Surrogate-model predictions

When Fd-3m LaMg2(100)/Pm-3m CsAu(100) is calculated with estimated r2SCAN+rVV10 (remark: this method failed a lab check: work of separation), the interfacial work of separation is 1.39 J/m².
We ran estimated r2SCAN+rVV10 on P6/mmm BaAg5(0001)/Pbcn MgNb2O6(100) (remark: this method failed a lab check: work of separation) and found that its interfacial work of separation is 1.81 J/m².
We ran estimated r2SCAN+rVV10 on P6_3/mmc Ti(10-11)/P6/mmm MgB2(10-11) and found that its interfacial work of separation is 4.01 J/m².
We ran estimated r2SCAN+rVV10 on C2/c Ba2ZnO3(010)/P6_3mc InN(11-20) and found that its interfacial work of separation is 1.32 J/m².
When Fd-3m ZrW2(111)/P3_121 GaPO4(10-10) is calculated with estimated r2SCAN+rVV10 (remark: this method failed a lab check: work of separation), the interfacial work of separation is 2.28 J/m².
When P6_3/mmc WS2(0001)/P-3m1 Hf2N2S(01-11) is calculated with estimated r2SCAN+rVV10, the interfacial work of separation is 0.35 J/m².
We ran estimated r2SCAN+rVV10 on I4/mmm In(101)/I4/mmm TiGa3(001) and found that its interfacial work of separation is 1.92 J/m².
When Fm-3m Co2MnSi(110) on Fm-3m GeTe(100) is calculated with estimated r2SCAN+rVV10 (remark: this method failed a lab check: work of separation), the interfacial work of separation is 1.76 J/m².
When Fm-3m Pd(111)/P6_3mc CdS(11-20) is calculated with estimated r2SCAN+rVV10 (remark: this method failed a lab check: work of separation), the interfacial work of separation is 1.6 J/m².
We ran estimated r2SCAN+rVV10 on I4/mcm Ir3Si(101)/Pm-3m TmAu(110) and found that its interfacial work of separation is 3.93 J/m².
When Cu3Au(111) on ZrO2(001) (baddeleyite structure) is calculated with estimated r2SCAN+rVV10 (remark: this method failed a lab check: a work of adhesion's change between two substrates), the interfacial work of separation is 0.9 J/m².
We ran estimated r2SCAN+rVV10 on Fm-3m SrS(100) on C2/m Al2O3(100) and found that its interfacial work of separation is 0.45 J/m².
When I4/mcm Zr2Si(001)/P-6m2 WC(10-10) is calculated with estimated r2SCAN+rVV10, the interfacial work of separation is 5.14 J/m².
When Pm-3m Sr3SnO(110)/Fm-3m Th(100) is calculated with estimated r2SCAN+rVV10, the interfacial work of separation is 0.82 J/m².
When I-4 ZnAl2Te4(100) on Fm-3m SrS(100) is calculated with estimated r2SCAN+rVV10, the interfacial work of separation is 0.26 J/m².
We ran estimated r2SCAN+rVV10 on P63/mmc TaS2(0001) on P63/mmc MnBi(10-10) and found that its interfacial work of separation is 0.6 J/m².
When P6_3/mmc Sm(0001)/R-3 ScCl3(0001) is calculated with estimated r2SCAN+rVV10 (remark: this method failed a lab check: work of separation), the interfacial work of separation is 0.74 J/m².
When P63/mmc BN(0001) on R-3 MgPSe3(0001) is calculated with estimated r2SCAN+rVV10, the interfacial work of separation is 0.32 J/m².
We ran estimated r2SCAN+rVV10 on Pm-3m TiRe(110)/I4/mmm TiH2(112) and found that its interfacial work of separation is 4.11 J/m².
When P6/mmm TaB2(10-12) on Fm-3m Rh(100) is calculated with estimated r2SCAN+rVV10, the interfacial work of separation is 5.18 J/m².
We ran estimated r2SCAN+rVV10 on Cmcm TiSi2(021)/Fm-3m Co(100) and found that its interfacial work of separation is 4.24 J/m².
When P6_3/mmc Ta4AlC3(0001)/P-3m1 Li2CeP2(0001) is calculated with estimated r2SCAN+rVV10 (remark: this method failed a lab check: work of separation), the interfacial work of separation is 2.07 J/m².
When Fm-3m Ca(100)/Pm-3m ZrRu(100) is calculated with estimated r2SCAN+rVV10, the interfacial work of separation is 2.74 J/m².
When Fd-3m Mg2GeO4(110)/Pnma CaZrO3(100) is calculated with estimated r2SCAN+rVV10, the interfacial work of separation is 3.25 J/m².